ML estimates (not calculations).

intermetallic Rb4VSr4 [P42/nmc], (100) slab by ML-r2SCAN meta-GGA => surface energy 0.18 J/m2
intermetallic Ta10In3Ni6Mo [P6/m] by ML-r2SCAN meta-GGA => bulk modulus 193 GPa
glassy titanium-antimony-selenium (22 at.% Ti, 26 at.% Sb and 52 at.% Se) by ML-r²SCAN+rVV10 (remark: a learned potential made the glass) => density 5.01 g/cm³
Cu2GaAlO4 (copper gallium aluminum oxide) [P-3m1] by ML-DD-r²SCANH with spin-orbit coupling => predicted band gap 3.33 eV